Surrogate-model predictions

surrogate r2SCAN+rVV10 gives a CsCl-type NdCd(100)/orthorhombic Ti6Ge5(010) stack an ideal work of separation of 2.69 J/m2.
surrogate r2SCAN+rVV10 gives I4/mmm NbPd3(001) on P-43m Cu3NbSe4(100) (remark: this method failed a lab check: work of separation) an ideal work of separation of 1.94 J/m2.
surrogate r2SCAN+rVV10 predicts that a tetragonal Mo3B2(201)/cubic ScNiBi(110) stack (remark: this method failed a lab check: work of separation) has an ideal work of separation of 3.1 J/m2.
surrogate r2SCAN+rVV10 predicts that a hexagonal NbSe2(0001)/cubic CoGa(111) stack has an ideal work of separation of 1.85 J/m2.
surrogate r2SCAN+rVV10 predicts that Fm-3m Ir(111) on Fm-3m SrO(100) (remark: this method failed a lab check: work of separation) has an ideal work of separation of 1.11 J/m2.
surrogate r2SCAN+rVV10 gives a cubic MgSe(100)/cubic Mg3NF3(100) stack an ideal work of separation of 0.5 J/m2.
surrogate r2SCAN+rVV10 predicts that a cubic ScSb(100)/L12 VRh3(110) stack has an ideal work of separation of 2.9 J/m2.
surrogate r2SCAN+rVV10 gives a cubic NdSe(100)/cubic CdSe(100) stack (remark: this method failed a lab check: work of separation) an ideal work of separation of 1.08 J/m2.
surrogate r2SCAN+rVV10 gives a bcc Ta(110)/cubic YIr2(110) stack an ideal work of separation of 4.98 J/m2.
surrogate r2SCAN+rVV10 gives an orthorhombic PtGe(011)/L21 Co2MnAl(111) stack an ideal work of separation of 3.27 J/m2.
surrogate r2SCAN+rVV10 gives a tetragonal Ta2Se(001)/pyrochlore La2Sn2O7(100) stack (remark: this method failed a lab check: work of separation) an ideal work of separation of 0.46 J/m2.
surrogate r2SCAN+rVV10 predicts that F-43m AlP(111)A on P-3m1 CaI2(0001) has an ideal work of separation of 0.24 J/m2.
surrogate r2SCAN+rVV10 gives Cmcm ZrSi2(010) on Pnma GeS(100) (remark: this method failed a lab check: work of separation) an ideal work of separation of 1.95 J/m2.
surrogate r2SCAN+rVV10 gives a tetragonal MoO2(100)/rhombohedral RbNdS2(0001) stack (remark: this method failed a lab check: work of separation) an ideal work of separation of 0.38 J/m2.
surrogate r2SCAN+rVV10 gives Pm-3m NiAl(110) on Fm-3m Co2FeAl(110) an ideal work of separation of 4.59 J/m2.
surrogate r2SCAN+rVV10 predicts that a bcc Mo(100)/cubic ZnSe2(100) stack (remark: this method failed a lab check: work of separation) has an ideal work of separation of 3.52 J/m2.
surrogate r2SCAN+rVV10 gives a bcc Na(110)/CaFe2O4-type SrY2O4(101) stack (remark: this method failed a lab check: work of separation) an ideal work of separation of 0.65 J/m2.
surrogate r2SCAN+rVV10 gives an orthorhombic Ru2Si(100)/cubic Si(100) stack (remark: this method failed a lab check: work of separation) an ideal work of separation of 5.45 J/m2.
surrogate r2SCAN+rVV10 predicts that a tetragonal ZrS(001)/β-In2S3(001) stack (remark: this method failed a lab check: work of separation) has an ideal work of separation of 0.47 J/m2.
surrogate r2SCAN+rVV10 gives a film of Na(110) on MoSi2(110) (remark: this method has passed no lab check, and failed one on pairs that react) an ideal work of separation of 1.2 J/m2.
surrogate r2SCAN+rVV10 gives P63/mmc Zn(0001) on Pm-3n V3Sb(100) an ideal work of separation of 2.74 J/m2.
surrogate r2SCAN+rVV10 gives an orthorhombic Cu3Ge(001)/rock-salt NaH(100) stack (remark: this method failed a lab check: work of separation) an ideal work of separation of 0.62 J/m2.
surrogate r2SCAN+rVV10 gives a monoclinic Ir4Si5(001)/hexagonal NbN(10-11) stack an ideal work of separation of 3.49 J/m2.
surrogate r2SCAN+rVV10 predicts that a fcc Ag(100)/sulvanite-type Cu3TaTe4(110) stack (remark: this method failed a lab check: work of separation) has an ideal work of separation of 0.84 J/m2.
surrogate r2SCAN+rVV10 predicts that a cubic Ni3Ge(111)/rhombohedral RbPrSe2(0001) stack (remark: this method failed a lab check: work of separation) has an ideal work of separation of 0.5 J/m2.
surrogate r2SCAN+rVV10 gives a cubic OsSi(110)/orthorhombic Ag2SiO3(001) stack an ideal work of separation of 2.72 J/m2.
surrogate r2SCAN+rVV10 predicts that P63/mmc Ti2GaN(0001) on P63/mcm Nb5N6(0001) has an ideal work of separation of 2.3 J/m2.
surrogate r2SCAN+rVV10 predicts that a film of RuAl(110) on WSi2(001) (remark: this method has passed no lab check, and failed one on pairs that react) has an ideal work of separation of 4.24 J/m2.
surrogate r2SCAN+rVV10 gives a tetragonal Ta2B(001)/hexagonal NbSe2(0001) stack an ideal work of separation of 2.57 J/m2.
surrogate r2SCAN+rVV10 predicts that a trigonal Ho2O2Se(0001)/tetragonal BaTiO3(100) stack has an ideal work of separation of 1.61 J/m2.
surrogate r2SCAN+rVV10 gives a rhombohedral NaNO3(10-14)/β-FeSi2(010) stack an ideal work of separation of 0.87 J/m2.
surrogate r2SCAN+rVV10 gives Fm-3m PaN(111) on P6/mmm SrPd5(0001) an ideal work of separation of 4.96 J/m2.